# Machine-learning estimates for real and hypothetical materials (not first-principles results)

According to ML-DFT-r2SCAN, La3Nb on a SiO2 substrate (remark: a learned potential made the glass; this method failed a lab check) has an eWF of 3.1 eV.
According to ML-DFT-r2SCAN, YSr on an Al2O3 substrate (remark: a learned potential made the glass; this method failed a lab check) has an eWF of 3.3 eV.
At the ML-DFT-r2SCAN level, crystalline TaTc on amorphous ZrO2 (remark: a learned potential made the glass; this method failed a lab check) shows an eWF of 3.9 eV.
According to ML-DFT-r2SCAN, crystalline AlNb on an Al2O3 substrate (remark: a learned potential made the glass; this method failed a lab check) has an eWF of 3.9 eV.